# Approximate values from a learned model for known or invented materials (not calculations)

## Al<sub>4</sub>Sc<sub>3</sub>La in Pmma, orthorhombic
ML-DFT (r2SCAN) results
plasma frequency ω<sub>p</sub>: 2.7 eV